Estimated by a model fitted to DFT

1. 3C-SiC (space group F-43m), Cl on Si's site next to S on C's site: ML-HSE06 binding energy (positive if they attract) (Cl_Si(-1) + S_C(+2) + e⁻ → Cl_Si–S_C(0)) 2.46 eV
2. wurtzite AlN (space group P63mc), Mg on Al's site next to interstitial Ni: ML-estimated HSE06 binding energy (positive if they attract) (Fermi level at the valence band's top) 0.86 eV
3. GaN, Zr$_{Ga}$-Cl$_{i}$ complex: ML-predicted HSE06 binding energy (positive if they attract) (Zr_Ga(+1) + Cl_i(-1) → Zr_Ga–Cl_i(0)) 1.03 eV
4. 2H-WS$_2$, Zn$_{W}$-Fe$_{i}$ complex: surrogate HSE06 (remark: shallow levels aren't counted) transition level above valence band (0/-1) 0.37 eV
5. GaAs (space group F-43m), I migration by the interstitial mechanism, zinc-blende, charge -1: ML-estimated r²SCAN migration barrier 1.07 eV
6. sapphire (Al$_2$O$_3$), Li$_{Al}$-H$_{i}$ complex: ML-estimated HSE06 binding energy (positive if they attract) (Fermi level at the conduction band's bottom) -0.65 eV
7. alpha-quartz SiO$_2$ (space group #154), Na$_{Si}$-Sc$_{Si}$ complex: ML-predicted HSE06 binding energy (positive if they attract) (Na_Si(+1) + Sc_Si(0) → Na_Si–Sc_Si(+1)) 2.3 eV
8. zinc-blende BAs, Li$_{B}$-Cr$_{i}$ complex: ML-predicted HSE06 binding energy (positive if they attract) (Fermi level at mid-gap) 1.56 eV
9. rutile (TiO$_2$), Hf$_{Ti}$-V$_{Ti}$ complex: ML-HSE06 binding energy (positive if they attract) (between neutral defects) -0.01 eV
10. zinc-blende Si$_{0.5}$Ge$_{0.5}$, V$_{Ge}$-Co$_{i}$ complex, chemically ordered alloy: estimated HSE06 binding energy (positive if they attract) (v_Ge(-1) + Co_i(+1) → v_Ge–Co_i(0)) 1.57 eV
11. HfZrO4 (space group Pc), Mg on Hf's site next to Se on O's site, an ordered alloy: ML-predicted HSE06 binding energy (positive if they attract) (Mg_Hf(0) + Se_O(+4) → Mg_Hf–Se_O(+4)) 3.91 eV
12. zinc-blende CdTe (space group F-43m), Ti on Cd's site next to interstitial Mn: estimated HSE06 (remark: shallow levels aren't counted) transition level above valence band (+3/+2) 0.31 eV
13. diamond (C), Mg$_{C}$-Li$_{i}$ complex: ML-predicted HSE06 (remark: shallow levels aren't counted) transition level above valence band (+1/0) 1.39 eV
14. h-BN, Si$_{B}$-Fe$_{i}$ complex: surrogate HSE06 binding energy (positive if they attract) (Si_B(-1) + Fe_i(0) → Si_B–Fe_i(-1)) 1.33 eV
15. AlAs, interstitial Co (Co$_{i}$) diffusion, neutral: ML-estimated r²SCAN migration barrier 0.45 eV
16. bixbyite In$_2$O$_3$, vacancy-mediated C diffusion on the O sublattice, neutral: ML-predicted r²SCAN migration barrier 1.94 eV
17. beta-Si$_3$N$_4$, As$_{Si}$-Fe$_{Si}$ complex: ML-predicted HSE06 binding energy (positive if they attract) (between neutral defects) 3.63 eV
18. tetragonal ZrO$_2$, interstitial Ru (Ru$_{i}$) diffusion, +3 charge state: estimated r²SCAN migration barrier 2.69 eV
19. beta-Ga$_2$O$_3$ (space group #12), Sr$_{Ga}$-N$_{i}$ complex: surrogate HSE06 binding energy (positive if they attract) (Sr_Ga(-1) + N_i(+1) → Sr_Ga–N_i(0)) 0.69 eV
20. molybdenite (MoS$_2$) (space group #194), Cu$_{Mo}$-Mn$_{i}$ complex: ML-HSE06 binding energy (positive if they attract) (Cu_Mo(-2) + Mn_i(+2) → Cu_Mo–Mn_i(0)) 2.47 eV
21. polar orthorhombic HfO$_2$, vacancy-mediated Br diffusion on the O sublattice, +3 charge state: ML-estimated r²SCAN migration barrier 1.72 eV
22. ZnO, Al$_{Zn}$-N$_{O}$ complex: ML-estimated HSE06 binding energy (positive if they attract) (Fermi level at mid-gap) 0.72 eV
23. cuprite (Cu$_2$O), Li$_{Cu}$-Na$_{Cu}$ complex: ML-estimated HSE06 binding energy (positive if they attract) (Fermi level at the valence band's top) 0.06 eV
24. cubic Y$_2$O$_3$, Se$_{O}$-Sn$_{Y}$ complex: estimated HSE06 binding energy (positive if they attract) (between neutral defects) 0.91 eV
25. Si, Pd$_{Si}$-Mn$_{i}$ complex: surrogate HSE06 (remark: shallow levels aren't counted) transition level above valence band (+1/0) 0.69 eV
26. zinc-blende GaSb (space group F-43m), N on Sb's site next to N on Sb's site: ML-estimated HSE06 binding energy (positive if they attract) (N_Sb(0) + N_Sb(0) → N_Sb–N_Sb(0)) -0.18 eV
27. rutile GeO$_2$, Ba$_{Ge}$-V$_{O}$ complex: ML-estimated HSE06 binding energy (positive if they attract) (Ba_Ge(-2) + v_O(0) → Ba_Ge–v_O(-2)) 1.48 eV
28. Mo (space group Im-3m), C migration by the vacancy mechanism, bcc, on Mo's site, paired with a vacancy of Mo: estimated r²SCAN migration barrier 1.41 eV
29. CuAu-type In$_{0.5}$Ga$_{0.5}$As, Re$_{In}$-Na$_{i}$ complex, chemically ordered alloy: surrogate HSE06 binding energy (positive if they attract) (Re_In(+1) + Na_i(+1) → Re_In–Na_i(+2)) -0.21 eV
30. MgO, interstitial Ni (Ni$_{i}$) diffusion, +1 charge state: surrogate r²SCAN migration barrier 0.27 eV
31. hexagonal La$_2$O$_3$ (space group #164), In$_{La}$-V$_{La}$ complex: surrogate HSE06 (remark: shallow levels aren't counted) transition level above valence band (-1/-3) 1.66 eV
32. InP, As$_{In}$-Ga$_{P}$ complex: surrogate HSE06 binding energy (positive if they attract) (between neutral defects) 1.93 eV